1. Zr2In15Fe3Mo(001) surface (Pmma, no. 51): ML-RPBE RPBE adsorption energy of S -1.2 eV
2. YbNiAs(100) surface (F-43m, no. 216): ML-RPBE RPBE adsorption energy of O -0.2 eV
3. VW (Cmmm), (001) surface: ML-RPBE RPBE adsorption energy of O -2.2 eV
4. Zr8Bi2TeSe6(10-1) surface (P-1, no. 2): ML-RPBE DFT-RPBE CO adsorption energy -1.0 eV